Estimates for ideal, clean interfaces

With ML-r2SCAN+rVV10, we obtain for hexagonal Mg (0001)/tetragonal Cu2ZnGeS4 (103) (remark: this method failed a lab check: work of separation) a work of separation W_sep of 1.16 J/m².